Q: What does ML-r²SCAN give for La2Cu3Ge (Fmmm)?
A: The plasma energy is 2.75 eV.

Task: estimate the ML-r²SCAN result for Y5Pd2Te2 (Cmce).
Answer: plasma energy 1.76 eV

Task: estimate the ML-r²SCAN result for Ta3Ga7 (C2/m).
Answer: plasma energy 3.35 eV

Q: What does ML-r²SCAN give for Ca2YFe3Pt2Se4 (P63/mmc)?
A: The plasma energy is 1.93 eV.

Task: estimate the ML-r²SCAN result for Ba₃InMn₂O₉ (P-3m1, #164).
Answer: plasma energy 1.44 eV

Q: What does ML-r²SCAN give for Y₈Co₅ (P2₁/c, #14)?
A: The plasma energy is 1.26 eV.

Q: What does ML-r²SCAN give for Y₂In₄Sn₃IrPd₃Rh (C2, #5)?
A: The plasma energy is 3.85 eV.

Q: What does ML-r²SCAN give for ScMgGaIn (Pmmm, #47)?
A: The plasma energy is 5.26 eV.

Q: What does ML-r²SCAN give for Al₂Ga₂Cu₅GeAu₁₀ (P-3m1, #164)?
A: The plasma energy is 6.30 eV.

Task: estimate the ML-r²SCAN result for La5Sb4S (I4/m).
Answer: plasma energy 2.65 eV

Q: What does ML-r²SCAN give for YSc₈GaS₁₀ (P-1, #2)?
A: The plasma energy is 3.68 eV.

Q: What does ML-r²SCAN give for V₂Rh₅Ir (C2, #5)?
A: The plasma energy is 4.35 eV.

Task: estimate the ML-r²SCAN result for Ti₅Cu₂AgAu₄ (F-43m, #216).
Answer: plasma energy 2.00 eV

Task: estimate the ML-r²SCAN result for Cd2HfTaC4 (P2/m).
Answer: plasma energy 4.45 eV

Q: What does ML-r²SCAN give for In₄GaZn (P4/mmm, #123)?
A: The plasma energy is 8.78 eV.

Task: estimate the ML-r²SCAN result for LaMg₃Ni₄Sn (P6₃/mmc, #194).
Answer: plasma energy 3.55 eV

Q: What does ML-r²SCAN give for HfFeNi3P7 (C2/m)?
A: The plasma energy is 2.60 eV.

Q: What does ML-r²SCAN give for Cu5LaHf6 (Immm)?
A: The plasma energy is 2.99 eV.

Task: estimate the ML-r2SCAN+rVV10 result for La2RuCN2 (P21/m).
Answer: plasma energy 2.40 eV

Q: What does ML-r²SCAN give for PtMnAl₂ (P4/mmm, #123)?
A: The plasma energy is 5.52 eV.

Q: What does ML-r²SCAN give for Nb₅Pt₄In (P4/mmm, #123)?
A: The plasma energy is 5.34 eV.

Task: estimate the ML-r2SCAN+rVV10 result for AgGa₂Se₄ (P-42m, #111).
Answer: plasma energy 2.43 eV

Q: What does ML-r²SCAN give for Sr12In9Ag4Sn8 (P4/mmm)?
A: The plasma energy is 2.48 eV.

Task: estimate the ML-r²SCAN result for TaVW4Mo2 (P-4m2).
Answer: plasma energy 6.36 eV